In the case of MnCu3, the room-temperature ML-estimated enthalpy of formation from the elements is -0.01 eV per atom.

In the case of Se5Si3, the room-temperature ML-estimated enthalpy of formation from the elements is -0.47 eV per atom.

In the case of Li6Si2NiGeO10, the room-temperature ML-estimated enthalpy of formation from the elements is -2.49 eV per atom.

In the case of Zn3Co, the room-temperature ML-estimated enthalpy of formation from the elements is -0.06 eV per atom.

In the case of AgAsS, the room-temperature ML-estimated enthalpy of formation from the elements is -0.13 eV per atom.

In the case of AlIF6, the room-temperature ML-estimated enthalpy of formation from the elements is -2.58 eV per atom.

In the case of Se2O2, the room-temperature ML-estimated enthalpy of formation from the elements is -0.63 eV per atom.

In the case of P-6 AgLaF4, the room-temperature ML-estimated enthalpy of formation from the elements is -3.36 eV per atom.

In the case of Sb6Hg2, the room-temperature ML-estimated enthalpy of formation from the elements is 0.03 eV per atom.

In the case of Rb9Bi3PbI2O15, the room-temperature ML-estimated enthalpy of formation from the elements is -1.41 eV per atom.

In the case of HCo3Br7, the room-temperature ML-estimated enthalpy of formation from the elements is -0.66 eV per atom.

In the case of Fe2MoPdO7, the room-temperature ML-estimated enthalpy of formation from the elements is -1.62 eV per atom.